# Values estimated by a neural network for known or invented materials (not first-principles results)

With ML-r²SCAN, we obtain for Sr2YZn6 (P6/mmm, #191) a smallest principal plasma frequency of 4.3 eV.